amorphous TiO<sub>2</sub>-ZrO<sub>2</sub> (41 mol% ZrO<sub>2</sub>, balance TiO<sub>2</sub>)
functional: ML-r²SCAN
remark: a learned potential made the glass
ε(0): 27.7

amorphous Al<sub>2</sub>O<sub>3</sub>-Ta<sub>2</sub>O<sub>5</sub>-SiO<sub>2</sub> (24.6 mol% SiO<sub>2</sub> and 21.1 mol% Ta<sub>2</sub>O<sub>5</sub>, balance Al<sub>2</sub>O<sub>3</sub>)
functional: ML-r²SCAN
remark: a learned potential made the glass
ε(0): 9.5

amorphous Se<sub>37</sub>Ge<sub>30</sub>S<sub>22</sub>Sn<sub>11</sub>
functional: ML-r²SCAN
remark: a learned potential made the glass
ε(0): 16.3

amorphous Te<sub>46</sub>Al<sub>28</sub>Ge<sub>18</sub>As<sub>8</sub>
functional: ML-r²SCAN
remark: a learned potential made the glass
ε(0): 16.4